Surrogate-model predictions

trigonal CaCd2P2 (10-11) deposited on tetragonal MgSiAs2 (001) was studied in surrogate r²SCAN+rVV10, where its work of separation (WoS) equals 0.66 J/m2.

Within surrogate r²SCAN+rVV10, SnSe (010) (Cmcm) deposited on trigonal MgI2 (0001) is found to have a work of separation (WoS) of 0.23 J/m2.